Surrogate-model predictions

Compound & Case & Method & Binding energy (Fermi level at the host's own trapped hole's level) [eV] \\
\hline
monoclinic HfO2 & Li on Hf's site next to interstitial F & ML-predicted HSE06 & -0.39 \\